# Values estimated by a neural network for known or invented materials

According to ML-r²SCAN+rVV10, Y2Au2BiSb (R-3m) has a plasma frequency of 1.23 eV.